ML-r2SCAN shifted to the HSE06 gap gives CsZn4(BO3)3 (space group Pnna) a Abbe number of 56.3. ML-r2SCAN predicts that C30H40Br2O2S2 (space group P-1) has an elastic constant (C66) of 6.4 GPa. ML-r2SCAN+rVV10 predicts that Ta8Fe2Cu7Te38 (space group P3m1) has a resistivity times mean free path of 64.1 ×10⁻¹⁶ Ω m². ML-r2SCAN with HSE06 band edges gives a Re atom occupying a Mg lattice site (Re_{Mg}) in Mg6Se5S (space group C2/m) (at the allowed chemical potentials that minimize its formation energy) (remark: further charges may be stable) a formation energy with Fermi level at valence band top (charge -1) of 4.36 eV. ML-r2SCAN gives HfZr3Bi3W2 (space group I4/mmm) a wavelength (dip in reflectance) of 509 nm. ML-r2SCAN+U predicts that Ba2ZnMnO4 (space group I-42m) has a mean field temperature of 20.4 K. ML-r2SCAN gives SrCaCdNiO4 (space group P2_1/m) a widest phonon gap of 0 cm-1. ML-r2SCAN gives BaAg2GeS4 (space group I222) a hole polaron mass of 0.59 m_e. ML-r2SCAN+rVV10 with HSE06 band edges gives a Sb atom occupying a Sn lattice site (Sb_{Sn}) in Ag2SnTeS2 (space group Imm2) (remark: further charges may be stable) a transition level below conduction band (0/-1) of 0.19 eV. ML-r2SCAN predicts that Fe3SnSi2 (space group P6/mmm) has an interband ε2 (1.5 eV) of 24.0. ML-r2SCAN+U shifted to the HSE06 gap predicts that Rb5SrMn3F13 (space group P4_32_12) has a birefringence at long wavelengths of 0.0015. ML-r2SCAN+SOC predicts that RaYO(AsO4) (space group C2/c) has a conduction spin splitting of 0.0 meV. ML-r2SCAN predicts that KCaPO4 (space group Cmce) has an elastic constant (C11) of 129 GPa. ML-r2SCAN+rVV10 gives KGaCl4 (space group P212121) a hole mass (along c) of 13.1 m_e. ML-r2SCAN gives Ti3MgTe (space group Cmcm) a universal anisotropy index of 2.28. ML-r2SCAN shifted to the HSE06 gap gives Na2DyWO4(AsO4) (space group Ibca) (remark: 4f levels left out) a predicted onset above band gap of 0.131 eV. ML-r2SCAN gives SrLa3Al8 (space group P3m1) a mean interband ε2 from 800 to 2500 nm of 48.6. ML-r2SCAN+rVV10 predicts that yttrium oxide chloride (YOCl) (space group P4/nmm) (300 K) has a lattice thermal conductivity of 5.5 W/(m K). ML-r2SCAN predicts that thallium triborate (TlB3O5) (space group P2_12_12_1) has an isochoric specific heat at 298 K of 0.387 J/(g K). ML-r2SCAN predicts that Hf6FeS5 (space group Immm) has a cohesive energy with spin-orbit coupling of 5.93 eV/atom. ML-r2SCAN gives Ba6Tm6Cu15S29 (space group P-3m1) an absorption of a small sphere in water (400 to 700 nm) of 4.63 μm²/μm³. ML-DD-RSH-CAM predicts that antisite S on the Pa sublattice (S_{Pa}) in ScPaS4 (space group C2/m) (remark: further charges may be stable) has a transition level below conduction band (+1/0) of 1.90 eV. ML-r2SCAN gives Sc6RhSe2 (space group Cmmm) an interband ε2 (5 eV) of 7.72. ML-r2SCAN gives SrHfTeO6 (space group P-31c) a predicted least direct gap with spin-orbit coupling of 3.86 eV.